Estimates for ideal, clean interfaces

Crystal	Theory	Remark	Result
Ce(001) on MoO3(100) (molybdite structure)	ML-predicted r²SCAN+rVV10	this method failed a lab check: a work of adhesion's change between two substrates	separation work 4.69 J m-2
Pm-3m YB6(111) on P-3m1 PtSe2(0001)	ML-predicted r²SCAN+rVV10	-	ideal work of separation (W_sep) 0.67 J m-2
NaCl(100) with a Cu2CdGeTe4(001) overlayer	ML-predicted r²SCAN+rVV10	-	ideal work of separation (W_sep) 0.23 J m-2
Bi2Se3(0001) with a Ni2B(110) overlayer	ML-predicted r²SCAN+rVV10	this method failed a lab check: work of separation	ideal work of separation (W_sep) 1.68 J m-2
TiSb2(110) with a MoN(11-20) overlayer	ML-predicted r²SCAN+rVV10	-	ideal work of separation (W_sep) 2.79 J m-2
Ba2In2O5(100) with a NdCd(100) overlayer	ML-predicted r²SCAN+rVV10	this method failed a lab check: work of separation	ideal work of separation (W_sep) 4.29 J m-2
Cu3Al(100) with a WN(0001) overlayer	ML-predicted r²SCAN+rVV10	-	ideal work of separation (W_sep) 4.67 J m-2
I41md NbAs(103) on P4/nmm LaCuOS(001)	ML-predicted r²SCAN+rVV10	this method failed a lab check: work of separation	ideal work of separation (W_sep) 1.38 J m-2
Ni3C(10-14) with a Ru(0001) overlayer	ML-predicted r²SCAN+rVV10	-	ideal work of separation (W_sep) 4.3 J m-2
Cu(111) with a CuAl2(211) overlayer	ML-predicted r²SCAN+rVV10	-	ideal work of separation (W_sep) 2.94 J m-2
NbB(111) with an Al(100) overlayer	ML-predicted r²SCAN+rVV10	-	ideal work of separation (W_sep) 3.63 J m-2
AuZn(100) with a Sc2C(01-11) overlayer	ML-predicted r²SCAN+rVV10	-	ideal work of separation (W_sep) 2.68 J m-2
I-4 ZnAl2Se4(100) on Pbca PdS2(001)	ML-predicted r²SCAN+rVV10	-	ideal work of separation (W_sep) 0.21 J m-2
In(110) with a HfSi(210) overlayer	ML-predicted r²SCAN+rVV10	-	ideal work of separation (W_sep) 1.48 J m-2
RuAl(110) on Mo-ended SrMoO3(001) (cubic perovskite structure)	ML-predicted r²SCAN+rVV10	this method has passed no lab check, and failed one on pairs that react	separation work 2.57 J m-2
P3221 SiO2(10-10) on Pnma Sr2Sn(100)	ML-predicted r²SCAN+rVV10	-	ideal work of separation (W_sep) 2.09 J m-2
GaP(111)B with an AcCl3(10-10) overlayer	ML-predicted r²SCAN+rVV10	-	ideal work of separation (W_sep) 0.21 J m-2
SrBi2O4(100) with a tetragonal HfO2(001) overlayer	ML-predicted r²SCAN+rVV10	-	ideal work of separation (W_sep) 0.61 J m-2
KBr(100) with a LaNi2(100) overlayer	ML-predicted r²SCAN+rVV10	this method failed a lab check: work of separation	ideal work of separation (W_sep) 0.29 J m-2
Pnma MoO3(100) on Fd-3m La2Sn2O7(100)	ML-predicted r²SCAN+rVV10	-	ideal work of separation (W_sep) 0.79 J m-2
Fm-3m Rh(111) on P4mm BaTiO3(110)	ML-predicted r²SCAN+rVV10	this method failed a lab check: work of separation	ideal work of separation (W_sep) 1.36 J m-2
ZrGeO4(001) with a Nb5Si3(100) overlayer	ML-predicted r²SCAN+rVV10	this method failed a lab check: work of separation	ideal work of separation (W_sep) 1.81 J m-2
Cmcm YSi(111) on Fm-3m K2Te(110)	ML-predicted r²SCAN+rVV10	this method failed a lab check: work of separation	ideal work of separation (W_sep) 0.58 J m-2
Fm-3m NiSi2(110) on Im-3m Mo(100)	ML-predicted r²SCAN+rVV10	-	ideal work of separation (W_sep) 4.32 J m-2